Predictions of a model fitted to DFT for possibly hypothetical materials:

According to ML-DFT-r2SCAN, the Ge_Hf + Hf_Ge antisite pair in cubic HfGe$_{8}$Si$_{7}$ (F$\bar{4}$3m, No. 216) (charge: 0) has a formation energy of a close antisite pair of 1.5 eV.
At the ML-DFT-r2SCAN level, the Mg_Au + Au_Mg antisite pair in tetragonal Mg$_{3}$Au$_{5}$ intermetallic (P4/mmm, No. 123) (charge: 0) shows a formation energy of a close antisite pair of 0.7 eV.
According to ML-DFT-r2SCAN, the Al_Ni + Ni_Al antisite pair in hexagonal La$_{3}$NiAlS$_{7}$ (lanthanum nickel aluminum sulfide) (P6$_{3}$, No. 173) (charge: 0) has a formation energy of a close antisite pair of 1.2 eV.
At the ML-DFT-r2SCAN level, the Rb–Li antisite pair in RbLiSe (P4/nmm, no. 129) (charge: 0) shows a formation energy of a close antisite pair of 2.4 eV.
According to ML-DFT-r2SCAN, As and O on each other's sites in Be3As2O8 (P-4n2) (charge: 0) has a formation energy of a close antisite pair of 9.1 eV.
At the ML-DFT-r2SCAN level, the Sn_Nb + Nb_Sn antisite pair in Heusler Co$_{2}$NbSn (charge: 0) shows a formation energy of a close antisite pair of 1.6 eV.
According to ML-DFT-r2SCAN, the Hf_Ca + Ca_Hf antisite pair in orthorhombic CaHf$_{2}$O$_{5}$ (calcium hafnium oxide) (Cmcm, No. 63) (charge: 0) has a formation energy of a close antisite pair of 0.7 eV.
According to ML-DFT-r2SCAN, the Li_Hg + Hg_Li antisite pair in monoclinic Li$_{2}$HgSiOS$_{3}$ (Cm, No. 8) (charge: 0) has a formation energy of a close antisite pair of 0.4 eV.
At the ML-r²SCAN+rVV10 level, the Pt_Se + Se_Pt antisite pair in monoclinic Pt$_{2}$Se$_{3}$ (platinum selenide) (C2/m, No. 12) (charge: 0) shows a formation energy of a close antisite pair of 2.1 eV.
At the ML-DFT-r2SCAN level, the Se_Sn + Sn_Se antisite pair in orthorhombic Mg$_{3}$Zr$_{5}$Sn$_{6}$Ir$_{3}$Se (Cmmm, No. 65) (charge: 0) shows a formation energy of a close antisite pair of 1.3 eV.
According to ML-DFT-r2SCAN, the Cu_Sr + Sr_Cu antisite pair in orthorhombic Sr$_{2}$Cu intermetallic (Pnma, No. 62) (charge: 0) has a formation energy of a close antisite pair of 2.3 eV.
At the ML-DFT-r2SCAN level, the Ti_Y + Y_Ti antisite pair in triclinic Y$_{2}$Cu(SO$_{4}$)$_{2}$(TiO$_{3}$)$_{2}$ (P$\bar{1}$, No. 2) (charge: 0) shows a formation energy of a close antisite pair of 2.5 eV.
According to ML-DFT-r2SCAN, the Mo_Ge + Ge_Mo antisite pair in tetragonal molybdenum digermanide (I4/mmm, No. 139) (charge: 0) has a formation energy of a close antisite pair of 4.6 eV.
At the ML-DFT-r2SCAN level, the Sr_Al + Al_Sr antisite pair in tetragonal SrAl$_{2}$ThO$_{6}$ (strontium aluminum thorium oxide) (P4/mmm, No. 123) (charge: 0) shows a formation energy of a close antisite pair of 7.1 eV.
According to ML-DFT-r2SCAN, the Mo_Co + Co_Mo antisite pair in mu-Mo$_{6}$Co$_{7}$ (charge: 0) has a formation energy of a close antisite pair of 0.5 eV.
According to ML-DFT-r2SCAN, the Sb_Sn + Sn_Sb antisite pair in hexagonal FrSnSb (francium tin antimonide) (P6$_{3}$mc, No. 186) (charge: 0) has a formation energy of a close antisite pair of 0.3 eV.
At the ML-DFT-r2SCAN level, the Pd_Cd + Cd_Pd antisite pair in tetragonal Pd$_{5}$CdSe (palladium cadmium selenide) (P4/mmm, No. 123) (charge: 0) shows a formation energy of a close antisite pair of 1.6 eV.
At the ML-DFT-r2SCAN level, the Ge_Nb + Nb_Ge antisite pair in cubic Nb$_{7}$Ge (niobium germanide) (Pm$\bar{3}$, No. 200) (charge: 0) shows a formation energy of a close antisite pair of 0.6 eV.
At the ML-DFT-r2SCAN level, the Ru_Si + Si_Ru antisite pair in o-ScRuSi (charge: 0) shows a formation energy of a close antisite pair of 2.2 eV.
According to ML-r²SCAN+rVV10, the Sb_S + S_Sb antisite pair in monoclinic YSb$_{7}$S$_{12}$ (C2/m, No. 12) (charge: 0) has a formation energy of a close antisite pair of 2.0 eV.
At the ML-r²SCAN+rVV10 level, the Tl_Pa + Pa_Tl antisite pair in tetragonal Tl$_{2}$PaBr$_{6}$ (thallium protactinium bromide) (P4$_{2}$/mnm, No. 136) (charge: 0) shows a formation energy of a close antisite pair of 2.3 eV.
At the ML-DFT-r2SCAN level, the Y_Ge + Ge_Y antisite pair in cubic Y$_{4}$GeAs$_{3}$ (Pm$\bar{3}$m, No. 221) (charge: 0) shows a formation energy of a close antisite pair of 4.1 eV.
According to ML-DFT-r2SCAN, the La_Al + Al_La antisite pair in tetragonal La$_{2}$AgAl$_{7}$ intermetallic (P4mm, No. 99) (charge: 0) has a formation energy of a close antisite pair of 2.9 eV.
At the ML-DFT-r2SCAN level, the La_Pt + Pt_La antisite pair in tetragonal LaPtAs (lanthanum platinum arsenide) (I4$_{1}$md, No. 109) (charge: 0) shows a formation energy of a close antisite pair of 5.5 eV.
At the ML-DFT-r2SCAN level, the Ba_Cu + Cu_Ba antisite pair in tetragonal BaCuSi$_{4}$S$_{10}$ (P4/ncc, No. 130) (charge: 0) shows a formation energy of a close antisite pair of 2.8 eV.
At the ML-r²SCAN+U level, Li and Ni on each other's sites in LiNi2O4 (I41/amd) (charge: 0) shows a formation energy of a close antisite pair of 1.2 eV.
According to ML-DFT-r2SCAN, C and Pa on each other's sites in PaC (P63/mmc) (charge: 0) has a formation energy of a close antisite pair of 10.1 eV.
According to ML-DFT-r2SCAN, the Rh_Zn + Zn_Rh antisite pair in monoclinic Nd$_{2}$ZnRhO$_{6}$ (neodymium zinc rhodium oxide) (P2$_{1}$/c, No. 14) (charge: 0) has a formation energy of a close antisite pair of 0.6 eV.
According to ML-DFT-r2SCAN, Zn and Sr on each other's sites in SrZn (P63/mmc) (charge: 0) has a formation energy of a close antisite pair of 2.9 eV.
At the ML-r²SCAN+rVV10 level, the Mo_Ru + Ru_Mo antisite pair in hexagonal Cr$_{3}$Mo$_{3}$RuAu$_{3}$Se$_{14}$ (P$\bar{6}$m2, No. 187) (charge: 0) shows a formation energy of a close antisite pair of 0.1 eV.
According to ML-DFT-r2SCAN, the Mg_Sn + Sn_Mg antisite pair in rhombohedral Mg$_{2}$Sn$_{3}$O$_{8}$ (magnesium tin oxide) (R3, No. 146) (charge: 0) has a formation energy of a close antisite pair of 0.6 eV.
According to ML-DFT-r2SCAN, the Nb_Sb + Sb_Nb antisite pair in cubic NbRuSb (niobium ruthenium antimonide) (F$\bar{4}$3m, No. 216) (charge: 0) has a formation energy of a close antisite pair of 3.1 eV.